Predictions of a model fitted to DFT for materials that may not exist (not calculations):

Formula	Symmetry	Method	Product of resistivity and mean free path [×10⁻¹⁶ Ω m²]
Sr2Pd4SnBi3	P-4m2	ML-r2SCAN+rVV10	17